Estimates from a network trained on simulations for real and hypothetical materials (not calculations):

ML-r²SCAN predicts that Mn<sub>2</sub>V<sub>12</sub>Ni<sub>2</sub>Ag<sub>3</sub>Sn (#63) has an estimated E<sub>gap</sub> of 0.00 eV. ML-r2SCAN+rVV10 gives La<sub>3</sub>MgSc<sub>2</sub>Sb<sub>3</sub> (#2) an estimated E<sub>gap</sub> of 0.00 eV. ML-r²SCAN predicts that KNp<sub>3</sub>N<sub>6</sub> (#176) has an estimated E<sub>gap</sub> of 0.10 eV. ML-r2SCAN+rVV10 gives K2CaZn2Br6 (P-1) an estimated E<sub>gap</sub> of 3.58 eV. ML-r2SCAN+rVV10 gives Y<sub>2</sub>Am<sub>2</sub>CS<sub>4</sub>I<sub>5</sub>Br (#7) an estimated E<sub>gap</sub> of 0.42 eV. ML-r2SCAN+rVV10 predicts that Zn<sub>2</sub>GaO<sub>2</sub>N (#186) has an estimated E<sub>gap</sub> of 1.42 eV. ML-r2SCAN+rVV10 gives MgIn<sub>2</sub>O<sub>2</sub>F<sub>4</sub> (#136) an estimated E<sub>gap</sub> of 2.58 eV. ML-r2SCAN+rVV10 gives Sr<sub>7</sub>YO<sub>8</sub> (#225) an estimated E<sub>gap</sub> of 0.00 eV.